1. NaBrO2 in P21/c, O and Br on each other's sites, charge: 0: ML-r²SCAN defect formation energy E_form of a closely spaced antisite pair 1.64 eV